These calculated values have been blurred a little, so none is exact

alpha-quartz GeO2 [P3121], F on O's site next to a vacancy of Ge | approximate hybrid DFT (HSE06) (remark: F_O–v_Ge can rearrange into a lower defect) | (0/−) defect level below the bottom of the conduction band: 2.63 eV
alpha-quartz SiO2 [P3221], B on Si's site next to interstitial Na | approximate hybrid DFT (HSE06) | (+/0) defect level below the bottom of the conduction band: 6.57 eV
monoclinic ZrO2 [P21/c], Mg on Zr's site next to a vacancy of O | approximate hybrid DFT (HSE06) (remark: the host may rearrange around Mg_Zr–v_O(+2)) | (2+/0) defect level below the bottom of the conduction band: 4.27 eV
cubic Sc2O3 [Ia-3], F(O)–N(O) | approximate hybrid DFT (HSE06) | (−/2−) defect level below the bottom of the conduction band: -0.21 eV